Calculated results with some random noise added

Compound	Case	Functional	Remark	Energy gain upon C_Al(-3) + Hf_Al(0) → C_Al–Hf_Al(-3) [eV]
α-Al2O3	nearest-neighbor pair of substitutional Hf on the Al sublattice and C replacing an Al atom	approximate HSE06	C_Al–Hf_Al(-3) has rearranged away from the named sites; the host may rearrange around C_Al–Hf_Al(-3); the host may rearrange around C_Al(-3)	2.67